Surrogate-model predictions for possibly hypothetical materials

With ML-r²SCAN+U, we obtain for KMnHP3O10 (C2/c) an electron density-of-states effective mass of 2.9 m_e.

Calculations on monoclinic cesium rubidium potassium chloride Cs2RbK3Cl6 (No. 12) with ML-r²SCAN+rVV10 yield an electron density-of-states effective mass of 0.44 m_e.